Neural-network predictions for possibly hypothetical materials

[ML-r²SCAN] RaCdP₂O₇ (P1̄, no. 2): phonon cutoff frequency = 1214 cm^-1
[ML-r2SCAN+rVV10] SrLaSe₂F (P4/nmm, no. 129): phonon cutoff frequency = 378 cm^-1
[ML-r²SCAN] YIr₃B₂ (P6/mmm, no. 191): phonon cutoff frequency = 692 cm^-1
[ML-r²SCAN] Cd4Al6O12Se (I-43m): phonon cutoff frequency = 898 cm^-1
[ML-r²SCAN] RbLaMo2O8 (P2/c): phonon cutoff frequency = 957 cm^-1
[ML-r2SCAN+rVV10] GaHoAs₂ (R3̄m, no. 166): phonon cutoff frequency = 239 cm^-1
[ML-r²SCAN] SrSc₄Ge₃ (P6₃/mmc, no. 194): phonon cutoff frequency = 278 cm^-1
[ML-r²SCAN] BaMg₃F₈ (Pm3̄m, no. 221): phonon cutoff frequency = 544 cm^-1
[ML-r2SCAN+U] Rb₂Li₂ZrTiF₁₂ (P1̄, no. 2): phonon cutoff frequency = 685 cm^-1
[ML-r²SCAN] Ni₂B₂O₅ (P2₁/c, no. 14): phonon cutoff frequency = 1528 cm^-1
[ML-r²SCAN] SrCrTeO6 (P312): phonon cutoff frequency = 738 cm^-1
[ML-r2SCAN+rVV10] CrSb₂O₇ (C2, no. 5): phonon cutoff frequency = 828 cm^-1